Properties predicted by machine learning for known or invented materials (not simulated directly):

Crystal; Theory; Remark; Conduction-band offset ΔE_c (Si₂Tb₂O₇ relative to 4H-SiC) [eV]
Si₂Tb₂O₇ deposited on 4H-SiC; ML-r2SCAN with hybrid band edges; "a learned potential made the glass; this method failed a lab check; 4f levels left out"; 1.59